README: all listed values are machine-learned estimates of what the stated method would give and should not be cited as calculations or measurements. Some random noise has been added.

Here the pair dissociation energy (energy needed to split the neutral pair into isolated neutral defects) for the 1NN complex of one Te atom in place of a host O atom with one vanadium atom in place of a host Si atom in zircon, ZrSiO4 is given by estimated HSE06 as 0.5 eV.
In the case of the S-on-Si substitution at the IrSn/Si(001) interface (remark: an idealized interface), the dopant segregation energy from estimated r2SCAN is about -1.66 eV.
Q: What is the estimated HSE06 defect-pair binding energy for the first-neighbour pair formed by an extra B atom between lattice sites and one S atom in an interstitial position in germanium (remark: all defects neutral)? A: 1.7 eV.
Our estimated HSE06 estimate of the pair dissociation energy (energy needed to split the neutral pair into isolated neutral defects) for Co on the In sublattice paired with Li on the Ga sublattice at nearest-neighbour distance in InGaAs2 (P-4m2) is 0.1 eV.
Entry for the first-neighbour pair formed by the Si_B substitutional defect and the Pd_i defect in bulk hexagonal BN (remark: all defects neutral): estimated HSE06 defect-pair binding energy = 1.91 eV.
Here the interfacial work of separation (both surfaces relaxed, impurity retained by the one that binds it more strongly) for the Cu(001)/ruthenium diboride-type RuB2(110) interface with Cl at 0.36 monolayer coverage (remark: this method has passed no lab check, and failed one on pairs that react) is given by estimated r2SCAN+rVV10 as about 0.9 J/m2.
For interstitial B at the interface of Ge(001) with an overlayer of HfSi2 (C49) (remark: an idealized interface), the segregation energy per dopant atom expected from estimated r2SCAN is -4.43 eV.
As for one Mn atom in an interstitial position paired with a single Pd interstitial at nearest-neighbour distance in silicon, the pair binding energy (neutral charge states, negative if unbound) with estimated HSE06 comes out at 1.0 eV.
In estimated HSE06, the neutral binding energy (referenced to the two isolated neutral defects, positive if pairing is favoured) associated with one F atom in place of a host O atom directly beside the Ba-on-Al substitution in θ-Al2O3 is 6.1 eV.
In estimated r2SCAN, the relaxed work of separation (cost per unit area of detaching the film, with the impurity on the more favourable face) associated with a film of Al(111) on FeB-type ZrSi(210) with S at an areal density of 5.5 nm^-2 at the interface (remark: not checked against measurements) is 0.9 J/m2.
Based on estimated r2SCAN, the relaxed work of separation (impurity left on the energetically preferred surface) for an interface holding 0.33 ML of S between Au(111) and rutile-type IrO2(110) (remark: not checked against measurements) is estimated at about 0.6 J/m2.
At the estimated HSE06 level, the total association energy (energy released when the vacancy and all dopants come together, all species neutral) for a complex of one vacancy and one Mg and one As on adjoining lattice sites in Si is 4.6 eV.
If estimated r2SCAN+rVV10 is used for a layer of Co(0001) on a substrate of rock salt-type TaN(110) with O at 9.2 atoms per nm² sandwiched between them (remark: this method has passed no lab check, and failed one on pairs that react), the resulting work of separation (relaxed, with the impurity staying on whichever surface gives the lower energy) is about 1.3 J/m2.
Our estimated HSE06 estimate of the defect-pair binding energy (all species neutral, positive for attraction) for the nearest-neighbour configuration of one Au atom in an interstitial position and a single Bi atom replacing O in hafnon, HfSiO4 is 1.7 eV.
Based on estimated r2SCAN, the interfacial segregation energy for As on the Ge sublattice at the interface of ScSi on Ge(110) (remark: an idealized interface) is estimated at -1.38 eV.
